a-Sc₀.₄₄Si₀.₂₈Mg₀.₂₄Ti₀.₀₄O₁.₀₆₃N₀.₃₁₈ | an ML model of a learned potential | density: 3.33 g/cm³
amorphous 55TiO₂–45SiO₂ (mol%) | an ML model of a learned potential | density: 3.07 g/cm³
amorphous 60.1SiO₂–23.8La₂O₃–11.2Sc₂O₃–4.9Al₂O₃ (mol%) | an ML model of a learned potential | density: 4.15 g/cm³
amorphous Al72Si28 oxynitride with 24% N | an ML model of a learned potential | density: 2.86 g/cm³